# Machine-learning estimates for materials that may not exist

ZrAl3–ZnO(0001) interface / ML-r2SCAN with HSE06 band edges (remark: this method failed a lab check) / Schottky barrier height for electrons -0.76 eV
ZrBi–6H-SiC(0001) interface / ML-r2SCAN with HSE06 band edges (remark: this method failed a lab check) / Schottky barrier height for electrons 0.92 eV
RhPb2 on 3C-SiC(001) / ML-r2SCAN with HSE06 band edges (remark: this method failed a lab check) / Schottky barrier height for electrons 0.72 eV
ReO3–c-BN(001) interface / ML-r2SCAN with HSE06 band edges (remark: this method failed a lab check) / Schottky barrier height for electrons 4.28 eV
PdCu3 on ZnSe(001) / ML-r2SCAN with HSE06 band edges (remark: this method failed a lab check) / Schottky barrier height for electrons 1.16 eV
PdCu–BP(110) interface / ML-r2SCAN with HSE06 band edges (remark: this method failed a lab check) / Schottky barrier height for electrons 1.28 eV
HfPt3 on Ge(001) / ML-r2SCAN with HSE06 band edges (remark: this method failed a lab check) / Schottky barrier height for electrons 0.59 eV
CaBi2–Ga2AsP(110) interface / ML-r2SCAN with HSE06 band edges (remark: this method failed a lab check) / Schottky barrier height for electrons 1.16 eV
VGe2–GaN(10-10) interface / ML-r2SCAN with HSE06 band edges (remark: this method failed a lab check) / Schottky barrier height for electrons 0.75 eV
TiC–GaAs(001) interface / ML-r2SCAN with HSE06 band edges (remark: this method failed a lab check) / Schottky barrier height for electrons 0.36 eV
Sc5Pb3–β-Ga2O3(100) interface / ML-r2SCAN with HSE06 band edges (remark: this method failed a lab check) / Schottky barrier height for electrons 0.00 eV
LaSe on GaN(000-1) / ML-r2SCAN with HSE06 band edges (remark: this method failed a lab check) / Schottky barrier height for electrons 1.50 eV
ScB12–ZnO(000-1) interface / ML-r2SCAN with HSE06 band edges (remark: this method failed a lab check) / Schottky barrier height for electrons -0.13 eV
VRh3–ZnO(000-1) interface / ML-r2SCAN with HSE06 band edges (remark: this method failed a lab check) / Schottky barrier height for electrons 0.12 eV
La5Si3–β-Ga2O3(010) interface / ML-r2SCAN with HSE06 band edges (remark: this method failed a lab check) / Schottky barrier height for electrons 0.10 eV
ScNi2 on O-terminated diamond(001) / ML-r2SCAN with HSE06 band edges (remark: this method failed a lab check) / Schottky barrier height for electrons 3.71 eV